Estimated by a model fitted to DFT

Calculations on the cubic Nb3Sn(100)/cubic BaS(100) interface with ML-predicted r2SCAN+rVV10 (remark: this method failed a lab check: work of separation) yield a work of separation of 1.05 J m-2.

With ML-predicted r2SCAN+rVV10, we obtain for the hexagonal NiSb(0001)/face-centered cubic Pd(100) interface a work of separation of 3.68 J m-2.